Machine-learning estimates, not calculations

Compound	Case	Method	Binding energy (positive if they attract) (Ag_Zr(-1) + Ag_Zr(0) → Ag_Zr–Ag_Zr(-1)) [eV]
baddeleyite (ZrO2)	Ag_Zr–Ag_Zr complex	ML-predicted HSE06 hybrid DFT	0.97